Surrogate-model predictions

[ML-predicted DFT-r2SCAN] rutile TiO2, Ni_i diffusion, q=+4: migration barrier = 1.89 eV
[ML-estimated DFT-r2SCAN] β-Si3N4, S_i diffusion, q=+1: migration barrier = 0.67 eV
[surrogate DFT-HSE06] cubic Cu2O [Pn-3m], defect pair of fluorine substituting for oxygen and the hydrogen interstitial: E_bind (positive = bound) for F_O (q = +1) + H_i (q = 0) ⇌ (F_O–H_i) (q = +1) = 0.19 eV
[estimated DFT-HSE06] rhombohedral perovskite LaAlO3, defect pair of gallium substituting for aluminum and hafnium substituting for aluminum: E_bind (positive = bound) for Ga_Al (q = +1) + Hf_Al (q = +1) ⇌ (Ga_Al–Hf_Al) (q = +2) = -0.04 eV
[surrogate DFT-HSE06] diamond cubic Si [Fd-3m], defect pair of a substitutional selenium impurity and the beryllium interstitial: E_bind (positive = bound) for Se_Si (q = 0) + Be_i (q = 0) ⇌ (Se_Si–Be_i) (q = 0) = 0.87 eV
[estimated DFT-HSE06] wurtzite AlN [P63mc], Cd on Al's site next to Sn on Al's site: E_bind (positive = bound) for neutral pair from neutral constituents = 4.34 eV
[ML-DFT-r2SCAN] bulk 2H-WS2, Sb_i diffusion, q=+1: migration barrier = 0.94 eV
[surrogate DFT-HSE06] 2H-WSe2 [P63/mmc], Ga on W's site next to interstitial Li: E_bind (positive = bound) for neutral pair from neutral constituents = 1.8 eV